Estimated by a model fitted to DFT

surrogate HSE06 gives a complex of lithium at a titanium site and sulfur at an oxygen site in tetragonal SrTiO3 [I4/mcm] (remark: shallow levels aren't counted) a ε(+1/-1) − E_V of 1.6 eV.
ML-HSE06 predicts that the Be_Hf-N_O pair in monoclinic HfO2 (remark: shallow levels aren't counted) has a +1/0 level relative to the VBM of 2.57 eV.
surrogate HSE06 predicts that a B_C substitution paired with an extra, interstitial O atom in diamond (remark: shallow levels aren't counted) has a 0/-1 level relative to the VBM of 1.14 eV.
estimated HSE06 predicts that interstitial Cr next to interstitial Mn in 4H-SiC [P63mc] (remark: shallow levels aren't counted) has a +1/0 charge-state transition energy above the VBM of 2.45 eV.
estimated HSE06 predicts that Ge on Al's site next to interstitial Co in wurtzite AlN (remark: shallow levels aren't counted) has a transition level above valence band (+3/+2) of 0.95 eV.
ML-HSE06 predicts that a complex of niobium substituting for aluminum and tantalum replacing an aluminum atom in theta-Al2O3 [C2/m] (remark: shallow levels aren't counted) has a (+4/+3) level measured from the valence band maximum of 2.3 eV.
ML-HSE06 predicts that the C_O-Na_La complex in rhombohedral LaAlO3 (remark: shallow levels aren't counted) has a 0/-2 ionization level above the VBM of 3.14 eV.
surrogate HSE06 gives the 1NN complex of one Ga atom in an interstitial position with the H_i defect in wurtzite GaN [P63mc] (remark: shallow levels aren't counted) a E(+2/0) − E_VBM of 2.55 eV.
estimated HSE06 predicts that a complex of the B-on-Zn substitution and C on the Zn sublattice at nearest-neighbour separation in wurtzite ZnO (remark: shallow levels aren't counted) has a thermodynamic charge transition level (+3/+1) from the valence band of 1.84 eV.
ML-HSE06 predicts that a complex of Al on the Si site and interstitial Be in orthorhombic Si2N2O (remark: shallow levels aren't counted) has a E(+1/-1) − E_VBM of 4.78 eV.
ML-predicted HSE06 predicts that the Mn_i defect and Fe on the Ce sublattice side by side in fluorite CeO2 (remark: shallow levels aren't counted) has a transition level above valence band (+2/+1) of 1.82 eV.
surrogate HSE06 predicts that the nearest-neighbour pair of Ti at a site normally held by Zr and substitutional N on the O site in HfZrO4 [Pc] (an ordered alloy) (remark: shallow levels aren't counted) has a transition level for +1/-1 relative to the VBM of 2.1 eV.
ML-estimated HSE06 gives the B_In-Y_In pair in cubic In2O3 (remark: shallow levels aren't counted) a location of ε(+1/0) above the valence band edge of 0.75 eV.
surrogate HSE06 gives the K_Si-V_N complex in beta-Si3N4 (remark: shallow levels aren't counted) a -2/-4 charge-state transition energy above the VBM of 5 eV.
surrogate HSE06 predicts that a nearest-neighbor pair of a Li interstitial and interstitial H in m-ZrO2 (remark: shallow levels aren't counted) has a (+2/0) level measured from the valence band maximum of 3.71 eV.
ML-estimated HSE06 predicts that As at a site normally held by Zn adjacent to an interstitial O atom in zinc-blende ZnS [F-43m] (remark: shallow levels aren't counted) has a -1/-2 level, VBM-referenced of 3.19 eV.
ML-estimated HSE06 gives the P_Ti substitutional defect paired with one Cl atom in place of a host O atom at nearest-neighbour distance in rutile TiO2 [P42/mnm] (remark: shallow levels aren't counted) a transition level above valence band (+4/+2) of 0.44 eV.
surrogate HSE06 predicts that silicon substituting for tungsten beside carbon in place of one tungsten atom in bulk 2H-WSe2 (remark: shallow levels aren't counted) has a -1/-2 ionization level above the VBM of 0.73 eV.
ML-predicted HSE06 gives a Ca_Si substitution paired with F on the O site in α-quartz SiO2 [P3221] (remark: shallow levels aren't counted) a (-1/-3) level measured from the valence band maximum of 7.48 eV.
estimated HSE06 predicts that a carbon atom occupying a silicon site paired with a Ge_Si substitution in hafnon, HfSiO4 (remark: shallow levels aren't counted) has a thermodynamic charge transition level (+1/0) from the valence band of 0.92 eV.
ML-predicted HSE06 predicts that Re at a site normally held by Ga directly beside one Y atom in place of a host Ga atom in β-Ga2O3 (remark: shallow levels aren't counted) has a E(+3/+2) − E_VBM of 1.44 eV.
surrogate HSE06 gives the F_O-Mo_Sc pair in cubic Sc2O3 [Ia-3] (remark: shallow levels aren't counted) a position of the +1/0 level above the VBM of 4.61 eV.
ML-estimated HSE06 predicts that a complex of Al on the B site and In substituting for B in h-BN (remark: shallow levels aren't counted) has a -1/-2 ionization level above the VBM of 4.91 eV.
ML-HSE06 gives Zr on Be's site next to interstitial Cu in bromellite (BeO) (remark: shallow levels aren't counted) a ε(0/-1) referenced to the valence band edge of 7.3 eV.